Estimates for ideal, clean interfaces

{"compound": "C2/m NbTe2(20-1) on I4/mcm TiSb2(112)", "method": "surrogate r2SCAN+rVV10", "ideal work of separation [J m-2]": 0.7}
{"compound": "film of P4/mmm FePt(001) on Pm-3m ZrIr3(100)", "method": "surrogate r2SCAN+rVV10", "ideal work of separation [J m-2]": 6.8}
{"compound": "film of I4/mmm SrGa4(103) on I222 Ag2BaSnS4(010)", "method": "surrogate r2SCAN+rVV10", "remark": "this method failed a lab check: work of separation", "ideal work of separation [J m-2]": 0.8}
{"compound": "film of Im-3m Mo(110) on R3c BiFeO3(11-20)", "method": "surrogate r2SCAN+rVV10", "remark": "this method failed a lab check: work of separation", "ideal work of separation [J m-2]": 3.2}
{"compound": "film of Fd-3m C(111) on Fm-3m GeTe(100)", "method": "surrogate r2SCAN+rVV10", "ideal work of separation [J m-2]": 3}
{"compound": "film of Ibam SiS2(100) on Pnma LaFeO3(110)", "method": "surrogate r2SCAN+rVV10", "ideal work of separation [J m-2]": 0.8}
{"compound": "Pm-3m CsCl(100) on Fd-3m ZnAl2O4(100)", "method": "surrogate r2SCAN+rVV10", "ideal work of separation [J m-2]": 1.2}
{"compound": "film of P-3m1 Sc2C(0001) on Fddd TiSi2(111)", "method": "surrogate r2SCAN+rVV10", "ideal work of separation [J m-2]": 2.9}
{"compound": "film of P4/mcc NbTe4(100) on Fm-3m TiN(100)", "method": "surrogate r2SCAN+rVV10", "ideal work of separation [J m-2]": 0.9}
{"compound": "P-3m1 CaCd2P2(10-11) on P3121 Se(10-10)", "method": "surrogate r2SCAN+rVV10", "ideal work of separation [J m-2]": 0.5}
{"compound": "film of P63/mmc TaS2(0001) on R-3m RbTmO2(0001)", "method": "surrogate r2SCAN+rVV10", "remark": "this method failed a lab check: work of separation", "ideal work of separation [J m-2]": 0.6}
{"compound": "film of Fddd TiGe2(001) on P-4m2 InGaAs2(001) [zincblende (100)]", "method": "surrogate r2SCAN+rVV10", "remark": "this method failed a lab check: work of separation", "ideal work of separation [J m-2]": 1.4}
{"compound": "film of Fm-3m Pb(111) on Fd-3m Ca2Ta2O7(100)", "method": "surrogate r2SCAN+rVV10", "remark": "this method failed a lab check: work of separation", "ideal work of separation [J m-2]": 0.5}
{"compound": "Os(0001)–HfGeO4(001) (scheelite structure) interface", "method": "surrogate r2SCAN+rVV10", "remark": "this method failed a lab check: a work of adhesion's change between two substrates", "ideal work of separation [J m-2]": 1.7}
{"compound": "AgMg(110) on BaWO4(001) (scheelite structure)", "method": "surrogate r2SCAN+rVV10", "remark": "this method failed a lab check: a work of adhesion's change between two substrates", "ideal work of separation [J m-2]": 0.7}
{"compound": "Im-3m V(111) on R-3m SrSn2As2(0001)", "method": "surrogate r2SCAN+rVV10", "ideal work of separation [J m-2]": 2.7}
{"compound": "C2/m Pt3Si(110) on P63/mmc Tc(0001)", "method": "surrogate r2SCAN+rVV10", "ideal work of separation [J m-2]": 4.7}
{"compound": "film of Fm-3m SrO(100) on P4/nmm AgLaOS(001)", "method": "surrogate r2SCAN+rVV10", "ideal work of separation [J m-2]": 1.2}
{"compound": "film of P4/mcc TaTe4(110) on Pbcn W2C(101)", "method": "surrogate r2SCAN+rVV10", "ideal work of separation [J m-2]": 2.3}
{"compound": "film of Fm-3m Rb2O(111) on Pnma SrZrO3(010)", "method": "surrogate r2SCAN+rVV10", "ideal work of separation [J m-2]": 1.3}
{"compound": "P63/mmc Ti(10-10) on Pmmn Cu3Sn(001)", "method": "surrogate r2SCAN+rVV10", "ideal work of separation [J m-2]": 3.2}
{"compound": "film of I4/mmm MoSi2(101) on I4/mmm In(101)", "method": "surrogate r2SCAN+rVV10", "ideal work of separation [J m-2]": 1.7}
{"compound": "film of Pm-3m TbHg(100) on R-3m Y2C(0001)", "method": "surrogate r2SCAN+rVV10", "ideal work of separation [J m-2]": 2.1}
{"compound": "film of Pnma Ni2Si(001) on Cmc21 Mg2PN3(100)", "method": "surrogate r2SCAN+rVV10", "remark": "this method failed a lab check: work of separation", "ideal work of separation [J m-2]": 1.9}